1. a-Si₀.₆₂K₀.₂₄Mg₀.₁₄O₁.₅: ML-r2SCAN with HSE06's shift (remark: a learned potential made the glass; this method failed a lab check) estimated Tauc band gap 6.07 eV
2. a-As₀.₂₄Sb₀.₀₂P₀.₀₄Se₀.₇: ML-r2SCAN with HSE06's shift (remark: a learned potential made the glass; this method failed a lab check) estimated Tauc band gap 1.51 eV
3. amorphous strontium hafnium boron oxynitride (Hf/(Sr+Hf+B) = 0.31, B/(Sr+Hf+B) = 0.06, N/(N+O) = 0.34): ML-r2SCAN with HSE06's shift (remark: a learned potential made the glass; this method failed a lab check) estimated Tauc band gap 3.23 eV
4. amorphous zinc silicon titanium oxynitride (Si/(Zn+Si+Ti) = 0.19, Ti/(Zn+Si+Ti) = 0.16, N/(N+O) = 0.41): ML-r2SCAN with HSE06's shift (remark: a learned potential made the glass; this method failed a lab check) estimated Tauc band gap 3.09 eV
5. amorphous W26As18In10Se46: ML-r2SCAN with HSE06's shift (remark: a learned potential made the glass; this method failed a lab check) estimated Tauc band gap 1.58 eV
6. a-Si₀.₄₆Li₀.₄₃B₀.₁₁O₁.₃: ML-r2SCAN with HSE06's shift (remark: a learned potential made the glass; this method failed a lab check) estimated Tauc band gap 6.75 eV
7. amorphous B58Si42 oxynitride with 20% N: ML-r2SCAN with HSE06's shift (remark: a learned potential made the glass; this method failed a lab check) estimated Tauc band gap 5.63 eV
8. amorphous Si81Y19 oxynitride with 73% N: ML-r2SCAN with HSE06's shift (remark: a learned potential made the glass; this method failed a lab check) estimated Tauc band gap 4.41 eV
9. a-Ga₀.₀₄Te₀.₁₆Se₀.₈: ML-r2SCAN with HSE06's shift (remark: a learned potential made the glass; this method failed a lab check) estimated Tauc band gap 1.06 eV
10. amorphous Ba38Te41Se21: ML-r2SCAN with HSE06's shift (remark: a learned potential made the glass; this method failed a lab check) estimated Tauc band gap 1.80 eV
11. a-Al₀.₄₄Si₀.₂₂K₀.₂Zr₀.₁₄O₁.₄₈: ML-r2SCAN with HSE06's shift (remark: a learned potential made the glass; this method failed a lab check) estimated Tauc band gap 5.76 eV
12. a-La₀.₇₄Zr₀.₂₆O₁.₆₃: ML-r2SCAN with HSE06's shift (remark: a learned potential made the glass; this method failed a lab check) estimated Tauc band gap 5.09 eV
13. amorphous In9Ge8Se70Te13: ML-r2SCAN with HSE06's shift (remark: a learned potential made the glass; this method failed a lab check) estimated Tauc band gap 1.18 eV
14. a-Ga₀.₂₅Sb₀.₄₈S₀.₂₇: ML-r2SCAN with HSE06's shift (remark: a learned potential made the glass; this method failed a lab check) estimated Tauc band gap 0.43 eV
15. a-Ga₀.₁₈As₀.₀₆Se₀.₇₆: ML-r2SCAN with HSE06's shift (remark: a learned potential made the glass; this method failed a lab check) estimated Tauc band gap 1.37 eV
16. amorphous silicon boron oxynitride (B/(Si+B) = 0.25, N/(N+O) = 0.52): ML-r2SCAN with HSE06's shift (remark: a learned potential made the glass; this method failed a lab check) estimated Tauc band gap 5.00 eV